Learned estimates of DFT results for known or invented materials

Task: estimate the ML-r2SCAN+rVV10 result for α-Li₃N(101̄0) covered by 3C-Ag(100) (remark: this method failed a lab check).
Answer: work per unit area to separate the interface into two free surfaces 0.90 J/m2